Machine-learning estimates, not calculations

Crystal  Functional  Remark  Ideal work of separation [J m-2]
NiSi2(111)/AgInO2(01-12) stack  surrogate r2SCAN+rVV10  this method failed a lab check: work of separation  1.56
TaN(10-10) (P-6m2)/LaMg2(100) stack  surrogate r2SCAN+rVV10  -  2.18
Fm-3m ZrC(100) on I4/mmm Sr2TiO4(110)  surrogate r2SCAN+rVV10  this method failed a lab check: work of separation  1.5
Bi(0001) on Hf-ended HfB2(0001) (aluminium diboride structure)  surrogate r2SCAN+rVV10  this method has passed no lab check, and failed one on pairs that react  1.68
Ti(0001)/TaN-terminated Ta2N(11−21)  surrogate r2SCAN+rVV10  this method has passed no lab check, and failed one on pairs that react  4.48
FePd(001)/MoN(10-10) stack  surrogate r2SCAN+rVV10  -  4.62
P63/mmc MnBi(10-10) on P42/mnm MgF2(110)  surrogate r2SCAN+rVV10  this method failed a lab check: work of separation  0.33
Tc(10-11)/CrO2(110) stack  surrogate r2SCAN+rVV10  -  3.05